# Output of a DFT surrogate for real and hypothetical materials (not calculations)

We ran ML-r²SCAN on triclinic CuAs4O11 (P-1, No. 2) (remark: without LO-TO splitting) and found that its ω_max(Γ) is 924 1/cm.
We ran ML-r²SCAN on AgGaS2 (I-42d) and found that its average lattice thermal conductivity κL at 300 K without isotope scattering (Boltzmann transport equation, r2SCAN) is 0.99 W/(m K).
When cubic Ca2MnGaS5 (F-43m, No. 216) is calculated with ML-HSEsol (remark: without LO-TO splitting), the ω_max(Γ) is 378 1/cm.
We ran ML-r²SCAN+rVV10 on monolayer BiOCl in contact with VN(100) and found that its work per unit area to rigidly separate the interface is 0.42 J m⁻².